# Predictions of a model fitted to DFT for real and hypothetical materials

Compound; Space group; Case; Theory; Remark; Result
(0001)-oriented Rb3I2Cl surface; P-3m1, #164; -; ML-r2SCAN+rVV10; -; E_surf 0.2 J m⁻²
AuHfO2; P63/mmc, #194; V_O center, growth conditions most conducive to defect formation; ML-r2SCAN with HSE06 band edges; further charges may be stable; defect formation energy with EF halfway between the VBM and CBM 3.3 eV
BaSO4(100) covered by Ir(111); -; -; ML-r2SCAN+rVV10 with HSE06 band edges; -; n-type Schottky barrier 3.9 eV
Ba9TaFe6Se2S12; Pnma, #62; at 300 kelvin; ML-r2SCAN+rVV10; -; κL (isotopically pure) 1.5 W/(m·K)
BeO(10-10) [P63mc]/Ba2TiO4(001) [P21/c] junction; -; -; ML-r2SCAN+rVV10 with HSE06 band edges; -; valence band step from the substrate to the film -1.4 eV
KLi2Bi3O6; P1, #1; -; ML-DFT (r2SCAN); -; static relative permittivity 15
Ag2MgSiTeSe3; Cm, #8; -; ML-r2SCANh; -; static relative permittivity 9
Nb3Rh/ZnO(000-1) interface; -; -; ML-r2SCAN with HSE06 band edges; this method failed a lab check; n-type Schottky barrier 0.2 eV